Approximate values: calculated results with some random noise added.

The binding energy (positive if they attract) (between neutral defects) obtained with approximate DFT-HSE06 for the F_i-Hf_In complex in bixbyite indium oxide (Ia-3) (remark: Hf_In–F_i can rearrange into a lower defect; F_i can rearrange into a lower defect) is 1.91 eV.
The entry for Al on Si's site next to B on C's site in 3C-SiC (F-43m) (remark: Al_Si(0) may not be converged) records the approximate DFT-HSE06 binding energy (positive if they attract) (between neutral defects) as about 1.07 eV.
Question: For the Be_Ga-B_Ga complex in ZB gallium arsenide, what is the binding energy (positive if they attract) (between neutral defects) in approximate DFT-HSE06? Answer: about -0.1 eV.
Using approximate DFT-HSE06, we find that the binding energy (positive if they attract) (between neutral defects) for the Ti_Si-C_Si complex in beta-silicon nitride (P6_3/m) is 0.09 eV.
Approximate DFT-HSE06 predicts the binding energy (positive if they attract) (between neutral defects) for the Ga_Zr-Al_Zr complex in monoclinic zirconia (P2_1/c) to be about 1.63 eV.
The approximate DFT-HSE06 value of the binding energy (positive if they attract) (between neutral defects) for the O_i-Ge_Si complex in beta-silicon nitride is 0.23 eV.
The approximate DFT-HSE06 binding energy (positive if they attract) (between neutral defects) for the H_i-H_i complex in zinc-blende ZnTe is about 3.83 eV.
Within the approximate DFT-HSE06 approximation, the binding energy (positive if they attract) (between neutral defects) for the O_S-C_S complex in tungstenite (tungsten disulfide) (P6_3/mmc) (remark: C_S–O_S(0) has its parts in two layers) takes the value 0.4 eV.
The table lists the approximate DFT-HSE06 binding energy (positive if they attract) (between neutral defects) for Si on Ga's site next to interstitial H in InGaZnO4 (P2/m, an ordered alloy) as about 0.21 eV.
What does approximate DFT-HSE06 give for the binding energy (positive if they attract) (between neutral defects) of the N_O-Ga_Si complex in α-quartz silica? 1.5 eV.
Note on the Vac_O-F_O complex in bixbyite scandium oxide: binding energy (positive if they attract) (between neutral defects) with approximate DFT-HSE06 is 0.61 eV.
The approximate DFT-HSE06 result for the binding energy (positive if they attract) (between neutral defects) of the Ti_Si-Al_Si complex in 4H-silicon carbide (remark: a level of Al_Si(0) may be missing) is about -0.7 eV.
The approximate DFT-HSE06 value of the binding energy (positive if they attract) (between neutral defects) for the C_N-C_N complex in h-boron nitride is -0.1 eV.
For a system consisting of the P_Si-P_Si complex in zircon-type ZrSiO4, the approximate DFT-HSE06 binding energy (positive if they attract) (between neutral defects) is 0.94 eV.
The approximate DFT-HSE06 number for the binding energy (positive if they attract) (between neutral defects) of the Vac_Si-O_N complex in beta-silicon nitride (remark: the host may rearrange around O_N–v_Si(0); O_N–v_Si can rearrange into a lower defect; the host may rearrange around O_N(0); v_Si can rearrange into a lower defect) is about 5.8 eV.
